Neural-network predictions for materials that may not exist.

We ran ML-r2SCAN+rVV10 on a (11-20) slab of rhombohedral CdMg2CaTe4 (space group R3m, no. 160) and found that its ionization potential is 5.5 eV.
We ran ML-r2SCAN+rVV10 with HSE06 band edges on the cubic La2Hf2O7(110)/β-SiB3(110) heterointerface and found that its E_v(film) - E_v(substrate) is -2.9 eV.
When ML SnS2/HfN(100) is calculated with ML-r2SCAN+rVV10 with HSE06 band edges (remark: this method failed a lab check), the Schottky barrier to the conduction band is 0.2 eV.
We ran ML-r²SCAN on the IrSi/InGaAs2(110) contact and found that its specific interface energy γ_i is 1.2 J m⁻².